* amorphous HfO2-Sc2O3-La2O3 (molar ratio 74.2:14.5:11.3): ML-r2SCAN+rVV10 (remark: a learned potential made the glass) formation energy relative to the pure elements -3.77 eV atom⁻¹
* AsAuSe (P2_1/c, #14): ML-GW (G0W0@r2SCAN) estimated electronic band gap 0.79 eV